Estimates, from a fitted model

For each compound: ML-estimated linear thermal expansion coefficient [10⁻⁶/K]; ML-estimated highest Raman-active frequency [cm⁻¹]; ML-estimated Debye temperature Θ_D [kelvins]; ML-estimated thermal conductivity k [W/(m K)]
C2 Ge1 Zr3: 7.5 600 560 27.0
As2 Hf1: 10 248 347 4.65
Li$_{2.06}$Fe$_{0.94}$N: 18 706 504 11.3
Na1 P2 Sm1 Te6: 19 385 159 0.72
Zn3Ge3W2O12: 6.3 865 383 3.01
Ga2 Na3 P1 S1 Se6: 19 492 195 0.73
Na$_{0.94}$Ti$_{0.7}$Ni$_{0.3}$O$_2$: 14 682 568 2.29
Nd2Pd5Sn: 14 209 225 13.4